# Machine-learning estimates for known or invented materials (not first-principles results)

[ML-DD-r2SCANH with spin-orbit coupling] LiPMgSe₂ (P2₁/c, no. 14): estimated electronic band gap = 3.19 eV
[ML-hybrid DFT (HSE06)] BaSrYAsO₆ (Pc, no. 7): estimated electronic band gap = 5.56 eV
[ML-hybrid DFT (HSE06)] Na₂V₄Mo₂O₁₇ (P321, no. 150): estimated electronic band gap = 3.61 eV
[ML-hybrid DFT (HSE06)] BaRaLi₄Sn₂S₈ (P1, no. 1): estimated electronic band gap = 3.58 eV
[ML-hybrid DFT (HSE06)] SrSc₂Te₄ (Cccm, no. 66): estimated electronic band gap = 1.01 eV
[ML-GW (G₀W₀@r2SCAN)] Zn2CrWN2F10 (P21/m): estimated electronic band gap = 5.09 eV
[ML-hybrid DFT (HSE06)] AlSb₂Se (R3m, no. 160): estimated electronic band gap = 0.00 eV
[ML-DD-r2SCANH with spin-orbit coupling] La₄Y₄O₁₁ (Cmce, no. 64): estimated electronic band gap = 1.56 eV
[ML-G0W0 with spin-orbit coupling] Sc₂(NH₃)₂Po (P3̄m1, no. 164): estimated electronic band gap = 1.78 eV
[ML-hybrid DFT (HSE06)] Zn₅Fe₅GaSiS₁₆ (P1, no. 1): estimated electronic band gap = 1.96 eV
[ML-hybrid DFT (HSE06)] PrV(SbO₄)₂ (R3̄m, no. 166) (remark: 4f levels left out): estimated electronic band gap = 2.81 eV
[ML-DD-RSH-CAM with spin-orbit coupling] MoOS (Pnnm, no. 58): estimated electronic band gap = 1.54 eV
[ML-hybrid DFT (HSE06)] Ba2Ti2O7 (C2/m): estimated electronic band gap = 5.07 eV
[ML-hybrid DFT (HSE06)] Mn4CSe3 (I4/mmm): estimated electronic band gap = 0.00 eV
[ML-hybrid DFT (HSE06)] CaYTlHfO₆ (Pc, no. 7): estimated electronic band gap = 3.77 eV
[ML-hybrid DFT (HSE06)] Rb2Li14Sn3O14 (Immm): estimated electronic band gap = 5.01 eV
[ML-hybrid DFT (HSE06)] Cs₂ZnGeS₃O₂ (P2₁2₁2₁, no. 19): estimated electronic band gap = 3.86 eV
[ML-hybrid DFT (HSE06)] NaZn2GaS4 (I-4): estimated electronic band gap = 3.25 eV
[ML-hybrid DFT (HSE06)] ordered KGdTe₀.₅S₁.₅ (P3m1, no. 156): estimated electronic band gap = 1.77 eV
[ML-hybrid DFT (HSE06)] Na₂TlCrF₈ (Cmmm, no. 65): estimated electronic band gap = 3.63 eV
[ML-DD-r2SCANH with spin-orbit coupling] ordered CdTe₀.₈₇₅S₀.₁₂₅ (F4̄3m, no. 216): estimated electronic band gap = 1.38 eV
[ML-hybrid DFT (HSE06)] ScSbS2 (R-3m): estimated electronic band gap = 0.00 eV
[ML-hybrid DFT (HSE06)] NbCr2SnS8 (I-4m2): estimated electronic band gap = 0.00 eV
[ML-hybrid DFT (HSE06)] Na₂CrYF₈ (P1̄, no. 2): estimated electronic band gap = 5.64 eV
[ML-hybrid DFT (HSE06)] KCa₂LaSe₄ (Pca2₁, no. 29): estimated electronic band gap = 2.65 eV
[ML-hybrid DFT (HSE06)] Na₃B₅O₈Te (P2₁/c, no. 14): estimated electronic band gap = 4.41 eV
[ML-hybrid DFT (HSE06)] LaRhN₃ (Cmmm, no. 65): estimated electronic band gap = 0.00 eV
[ML-hybrid DFT (HSE06)] C₃H₆NO₅PZn (P2₁/c, no. 14): estimated electronic band gap = 6.56 eV
[ML-hybrid DFT (HSE06)] Sr3BiO6 (P21/c): estimated electronic band gap = 0.00 eV
[ML-hybrid DFT (HSE06)] Al₅Ga₁₀Sb₉Te₉ (Ima2, no. 46): estimated electronic band gap = 1.27 eV
[an ML model of an optimally tuned hybrid with spin-orbit coupling] CuCdBeS₃ (Cm, no. 8): estimated electronic band gap = 1.24 eV
[ML-hybrid DFT (HSE06)] La₂AlMoO₆ (P2₁/c, no. 14): estimated electronic band gap = 2.92 eV